Estimates, from a fitted model

# ML-estimated forbidden gap [eV]; ML-estimated enthalpy of formation [eV per atom]; ML-estimated Debye characteristic temperature [K]; ML-estimated thermal conductivity [W/(m K)]; ML-estimated atomic volume [Å³]
Ga0.83Te2AgIn0.17 1.24 -0.31 176 1.1 30.2
SnHg6P4F6 1.84 -1.14 166 1.0 19.31
Ag3SBr0.7I0.3 1.04 -0.23 140 0.24 22.4
RbNi3P3O11 4.31 -2.17 526 3.7 12.00
Ba0.2Mg1.8GeS4 3.04 -1.23 337 1.5 21.7
BrClSSe 2.41 -0.22 133 0.9 28.9
K4PdAs2S8 1.73 -0.82 211 1.1 26.5
InBi2Te4Cl 0.61 -0.39 157 0.51 32.0
SbTe0.94V0.06Rh 0.42 -0.53 292 5.0 21.8
HfLi3(TeI3)2 1.64 -1.06 137 0.49 33.3
AlCd2AgS4 2.56 -0.82 237 1.2 22.9
Sm2CsCuS4 1.90 -1.88 250 1.1 25.3
Cu0.18Be0.82Sb2S4 1.32 -0.48 234 1.2 22.4
Sc0.7ErFe0.3O3 2.66 -3.58 484 2.8 11.88
InP2 0.95 -0.23 295 4.2 21.1
NiS2Cl 1.19 -0.52 261 4.3 19.57
Lu2SiSeO4 3.53 -3.27 353 2.5 13.79
Pd0.6Pb0.4Se2 0.72 -0.30 177 2.1 23.5
Pb0.9Ag0.1Se 0.39 -0.47 159 0.57 28.0
K1.4Tl0.6Te 1.94 -0.89 125 0.78 40.2
Er0.99Gd0.01Br3 4.95 -2.17 140 1.1 34.1
ZrTeO 1.23 -2.36 253 4.7 20.5
Cd0.95Mg0.05Cr2S4 1.61 -0.91 307 4.2 19.08
P0.9O0.1 1.51 -0.22 305 4.4 20.8